Learned estimates of DFT results (not calculations)

When Ba2AgInTe5 (Cc) is calculated with ML-r2SCAN+rVV10 (remark: without LO-TO splitting), the highest zone-center phonon frequency is 189 cm⁻¹.
When BaGe2O5 (No. 64) is calculated with ML-r2SCANh (remark: without LO-TO splitting), the highest zone-center phonon frequency is 892 cm⁻¹.
When SnFeGaSrO6 (No. 2) is calculated with ML-r2SCAN+U (remark: without LO-TO splitting), the highest zone-center phonon frequency is 740 cm⁻¹.
We ran ML-r2SCAN+rVV10 on Be3Hf3Ba6As2S18 (No. 12) (remark: without LO-TO splitting) and found that its highest zone-center phonon frequency is 707 cm⁻¹.
When BaScO4 (No. 13) is calculated with ML-DFT-r2SCAN (remark: without LO-TO splitting), the highest zone-center phonon frequency is 1043 cm⁻¹.
We ran ML-DFT-r2SCAN on Cr4SrO7 (No. 15) (remark: without LO-TO splitting) and found that its highest zone-center phonon frequency is 744 cm⁻¹.
When Al3BeAs3Se (No. 31) is calculated with ML-HSEsol (remark: without LO-TO splitting), the highest zone-center phonon frequency is 509 cm⁻¹.
We ran ML-DFT-r2SCAN on TiSrN2 (No. 129) (remark: without LO-TO splitting) and found that its highest zone-center phonon frequency is 808 cm⁻¹.
We ran ML-r2SCAN+rVV10 on Sr5As4 (Cmce) (remark: without LO-TO splitting) and found that its highest zone-center phonon frequency is 221 cm⁻¹.
When Sr2CoV3O11 (P-1) is calculated with ML-DFT-r2SCAN (remark: without LO-TO splitting), the highest zone-center phonon frequency is 962 cm⁻¹.
We ran ML-r2SCAN+U on NiAs3O8 (No. 5) (remark: without LO-TO splitting) and found that its highest zone-center phonon frequency is 936 cm⁻¹.
We ran ML-DFT-r2SCAN on Zr4La4O11 (No. 1) (remark: without LO-TO splitting) and found that its highest zone-center phonon frequency is 619 cm⁻¹.
We ran ML-r2SCANh on Al2MoO6 (R3) (remark: without LO-TO splitting) and found that its highest zone-center phonon frequency is 925 cm⁻¹.
We ran ML-r2SCAN+rVV10 on SnPtF6 (No. 12) (remark: without LO-TO splitting) and found that its highest zone-center phonon frequency is 657 cm⁻¹.
When Nb2TiO4 (No. 8) is calculated with ML-r2SCAN+U (remark: without LO-TO splitting), the highest zone-center phonon frequency is 660 cm⁻¹.
When Al3ScLi12Si4O20 (No. 162) is calculated with ML-DFT-HSE06 (remark: without LO-TO splitting), the highest zone-center phonon frequency is 1028 cm⁻¹.
We ran ML-DFT-r2SCAN on ZnBeSe2 (I-42d) (remark: without LO-TO splitting) and found that its highest zone-center phonon frequency is 508 cm⁻¹.
When LaNa3B4O9 (No. 11) is calculated with ML-DFT-r2SCAN (remark: without LO-TO splitting), the highest zone-center phonon frequency is 1479 cm⁻¹.
We ran ML-r2SCAN+U on VBiO4 (No. 30) (remark: without LO-TO splitting) and found that its highest zone-center phonon frequency is 875 cm⁻¹.
When In6Ga2B (No. 225) is calculated with ML-DFT-r2SCAN (remark: without LO-TO splitting), the highest zone-center phonon frequency is 445 cm⁻¹.
We ran ML-DFT-r2SCAN on CoSiF6 (No. 148) (remark: without LO-TO splitting) and found that its highest zone-center phonon frequency is 748 cm⁻¹.
We ran ML-r2SCAN+rVV10 on BaLaCuSe3 (Pnma) (remark: without LO-TO splitting) and found that its highest zone-center phonon frequency is 196 cm⁻¹.
We ran ML-DFT-r2SCAN on VTe8Pd7Se8 (I-4m2) (remark: without LO-TO splitting) and found that its highest zone-center phonon frequency is 262 cm⁻¹.
We ran ML-r2SCAN+rVV10 on Sr6TeSe3S2 (No. 12) (remark: without LO-TO splitting) and found that its highest zone-center phonon frequency is 215 cm⁻¹.
When ZnAlScNpO7 (No. 10) is calculated with ML-DFT-r2SCAN (remark: without LO-TO splitting), the highest zone-center phonon frequency is 771 cm⁻¹.
When AgMg6HfLiAs6 (No. 7) is calculated with ML-HSEsol (remark: without LO-TO splitting), the highest zone-center phonon frequency is 346 cm⁻¹.
When FeTa3P6O24 (No. 146) is calculated with ML-r2SCAN+U (remark: without LO-TO splitting), the highest zone-center phonon frequency is 1303 cm⁻¹.
When Ag2Th2Rb2Se3S3 (No. 146) is calculated with ML-r2SCAN+rVV10 (remark: without LO-TO splitting), the highest zone-center phonon frequency is 278 cm⁻¹.
When PtGaTi3Se8 (R3m) is calculated with ML-DFT-r2SCAN (remark: without LO-TO splitting), the highest zone-center phonon frequency is 313 cm⁻¹.
We ran ML-DFT-r2SCAN on Ca12CdGe2Bi3Sb3O8 (No. 12) (remark: without LO-TO splitting) and found that its highest zone-center phonon frequency is 557 cm⁻¹.
We ran ML-DFT-r2SCAN on CuGe12Pb16P3 (No. 1) (remark: without LO-TO splitting) and found that its highest zone-center phonon frequency is 321 cm⁻¹.
We ran ML-DFT-r2SCAN on K4P2Se6·4H2O (No. 14) (remark: without LO-TO splitting) and found that its highest zone-center phonon frequency is 3526 cm⁻¹.